Read every value below as a machine-learned estimate of what the stated method would give, not as a calculation or measurement. Some random noise has been added.

In this work, the work of separation (relaxed separated slabs minus the joined interface, per unit area, with the impurity on its preferred side) for the Mo(110)/tetragonal zirconia-type HfO2(001) boundary decorated with 6.3e14 atoms/cm² of O (remark: this method failed a lab check: a work of adhesion's change between two substrates) at the estimated r2SCAN+rVV10 level is 2.2 J/m².
Based on estimated r2SCAN+rVV10, the relaxed work of separation (impurity left on the energetically preferred surface) for Au(111) deposited over 7.5e14 atoms/cm² of Ti on zinc blende-type SiC(110) (remark: this method failed its lab check) is estimated at 3.6 J/m².
Estimated r2SCAN relaxed separation work for the Ta(110)/BaO-ended cubic perovskite-type BaTiO3(001) boundary decorated with 10.5 atoms of N per square nanometre (remark: not checked against measurements): 0.9 J/m².
Using estimated r2SCAN, we find that the relaxed separation energy per unit area for Ba(110) on TaN-ended Ta2N(10-11) (ε-Fe2N structure) with C at an areal density of 6.3 nm^-2 between them (remark: not checked against measurements) is 1.5 J/m².
For reference, the estimated r2SCAN+rVV10 relaxed separation work for the Nb(110)/delafossite-type PtCoO2(01-12) interface with 4.3e14 atoms/cm² of Mn (remark: this method has passed no lab check, and failed one on pairs that react) is 3.7 J/m².
For Ir(111) on Sr2TiO4(001) (K2NiF4 structure) with 10.7 atoms/nm² of Cl where the two meet (remark: not checked against measurements), the relaxed interfacial work of separation at the estimated r2SCAN level of theory is 0.5 J/m².
The estimated r2SCAN functional places the relaxed separation work (lower of the values for leaving the impurity on the film or on the substrate) for Tl(0001) in contact with TaSi2(10-11) (C40 structure) across an interface containing 3.4 atoms of S per square nanometre (remark: not checked against measurements) at 0.6 J/m2.
Going by estimated r2SCAN, the relaxed interfacial work of separation for Mg(0001)/rhombohedral oxyfluoride-type YOF(0001) with 4.6 atoms of F per square nanometre between film and substrate (remark: not checked against measurements) should be 0.6 J/m2.
For the Pb(111)/berlinite-type AlPO4(10-12) stack with 0.85 ML of B between the layers (remark: not checked against measurements), the relaxed separation energy per unit area at the estimated r2SCAN level of theory is 0.2 J/m2.
For the relaxed work of separation of a film of Bi(0001) on NiSi(011) (MnP structure) with an amount of S equivalent to 0.86 ML at the interface (remark: this method has passed no lab check, and failed one on pairs that react), estimated r2SCAN+rVV10 yields 0.4 J/m².
For the CuPd(110)/IrO2(100) (rutile structure) interface after the addition of H impurities at 1.2e15 cm⁻² (remark: this method has passed no lab check, and failed one on pairs that react), the work of separation (relaxed, with the impurity staying on whichever surface gives the lower energy) expected from estimated r2SCAN+rVV10 is about 1.69 J/m2.
Within estimated r2SCAN, the work of adhesion (energy per area to part the interface into relaxed surfaces, leaving the impurity where the energy is lower) for polar orthorhombic hafnia-type ZrO2(210) coated with Mo(110), with C at a coverage of 1/2 ML at the boundary (remark: not checked against measurements) comes to about 0.97 J/m².
Note on the Ag(111)/WSi2(001) (molybdenum disilicide structure) interface after the addition of Ti at 0.17 monolayer coverage (remark: this method has passed no lab check, and failed one on pairs that react): relaxed adhesion energy (work per area to split the interface, minimized over which surface keeps the impurity) with estimated r2SCAN+rVV10 is 2.5 J/m².
Estimated interfacial work of separation for the TiN(001)/lithium niobate-type LiTaO3(11-20) interface after the addition of 3.7 N atoms per square nanometre (remark: this method failed a lab check: a work of adhesion's change between two substrates) (estimated r2SCAN+rVV10): 2.6 J/m².
Turning to the Bi(0001)/monoclinic tungsten trioxide-type WO3(-101) interface after the addition of 1.33 ML of Cl (remark: this method failed a lab check: a work of adhesion's change between two substrates), the estimated r2SCAN+rVV10 work of separation after relaxation amounts to 0.4 J/m2.
What does estimated r2SCAN+rVV10 give for the relaxed work of separation of MoC(10-10) (tungsten carbide structure) covered first with 1.3e15 Cl atoms per square centimetre and then with Ba(110) (remark: this method has passed no lab check, and failed one on pairs that react)? about 1.14 J/m².
Here the interfacial work of separation for an interface holding 12.1 O atoms per square nanometre between TiN(001) and ThO2(110) (fluorite structure) (remark: this method failed a lab check: a work of adhesion's change between two substrates) is given by estimated r2SCAN+rVV10 as about 0.4 J/m2.
